Predictions of a model fitted to DFT for materials that may not exist (not calculations):

We ran ML-r2SCAN+rVV10 on NiSiO3 (Amm2, no. 38) and found that its effective mass of electrons is 6.3 m₀. When RbNaAg2Se2 (P-3m1, no. 164) is calculated with ML-r2SCAN+rVV10, the effective mass of electrons is 0.109 m₀. When In2SiTe (I-42d, no. 122) (carriers: electrons) is calculated with ML-HSE06 with spin-orbit coupling where it matters, over all directions, the effective mass of electrons is 0.074 m₀. When Ag2ThSe3 (P63/mmc, no. 194) is calculated with ML-r2SCAN+rVV10, the effective mass of electrons is 0.80 m₀. We ran ML-r²SCAN on TlAgZn2Se4 (I-42m, no. 121) and found that its effective mass of electrons is 0.078 m₀. We ran ML-r2SCAN+U on Ra3Ti20O40 (C2/m, no. 12) and found that its effective mass of electrons is 13.7 m₀. When AgMnV2O7 (C2, no. 5) is calculated with ML-r2SCAN+U, the effective mass of electrons is 2.59 m₀. We ran ML-r2SCAN+rVV10 on Li3TlHfS4 (P-43m, no. 215) and found that its effective mass of electrons is 1.03 m₀. When CsRbTe2O2F10 (P1) is calculated with ML-r²SCAN, the effective mass of electrons is 1.15 m₀. We ran ML-r2SCAN+rVV10 on Rb2SrGeTe4 (C2/m) and found that its effective mass of electrons is 0.55 m₀. When Ac2UAs2N2 (C2/m, no. 12) is calculated with ML-r²SCAN, the effective mass of electrons is 2.03 m₀. When YMgAlGeO6 (P21/c, no. 14) is calculated with ML-HSE06 with spin-orbit coupling where it matters, over all directions, the effective mass of electrons is 0.44 m₀. We ran ML-r²SCAN on MgGa2S4 (I-4, no. 82) and found that its effective mass of electrons is 0.33 m₀. We ran ML-r2SCAN+U on BaCaCoO4 (P21/m, no. 11) and found that its effective mass of electrons is 23.9 m₀. We ran ML-r2SCAN+rVV10 on C8H14B2F8N2 (P21/c, no. 14) and found that its effective mass of electrons is 8.5 m₀. We ran ML-r²SCAN on Ca2NBr (P63/mmc, no. 194) and found that its effective mass of electrons is 0.62 m₀. When K2PbMnBr6 (R-3, no. 148) is calculated with ML-r2SCAN+U+rVV10, the effective mass of electrons is 0.92 m₀. When C10H9BrO3 (Cc, no. 9) is calculated with ML-r2SCAN+rVV10, the effective mass of electrons is 7.0 m₀. We ran ML-r2SCAN+rVV10 on FrAcS2 (R-3m, no. 166) and found that its effective mass of electrons is 0.50 m₀. When MgI2 (P63mc, no. 186) is calculated with ML-r2SCAN+rVV10, without spin-orbit coupling, over all directions, the effective mass of electrons is 0.54 m₀. When Gd2Zr12TcPb3O32 (Cm, no. 8) is calculated with ML-r²SCAN, the effective mass of electrons is 20.2 m₀. We ran ML-r2SCAN+rVV10 on Cs2ZrAs2S6 (P-3, no. 147) and found that its effective mass of electrons is 1.57 m₀. When Ti2V5CrO15 (Pc, no. 7) is calculated with ML-r2SCAN+U, the effective mass of electrons is 6.3 m₀. We ran ML-r²SCAN on K2CaSn3GeS10 (C2/c, no. 15) and found that its effective mass of electrons is 0.73 m₀. When TiSiO2F8 (Pna21, no. 33) is calculated with ML-r2SCAN+rVV10, the effective mass of electrons is 31 m₀. We ran ML-r2SCAN+rVV10 on (C6H8Nb2)(C6I2F4) (P-1, no. 2) and found that its effective mass of electrons is 8.0 m₀. We ran ML-r²SCAN on ZnGa3BiO9 (P21/m) and found that its effective mass of electrons is 0.90 m₀. When Ba2MnN3 (Cmce, no. 64) is calculated with ML-r²SCAN, the effective mass of electrons is 1.63 m₀. When Na2Ni5O10 (C2/m, no. 12) is calculated with ML-r2SCAN+U, the effective mass of electrons is 2.72 m₀. When In3GaTe4Br3Cl (P-1, no. 2) is calculated with ML-r²SCAN, the effective mass of electrons is 0.48 m₀. We ran ML-r²SCAN on YTa3O9 (P21, no. 4) and found that its effective mass of electrons is 1.30 m₀. When FrCuScBr6 (P1, no. 1) is calculated with ML-r2SCAN+rVV10, the effective mass of electrons is 8.0 m₀.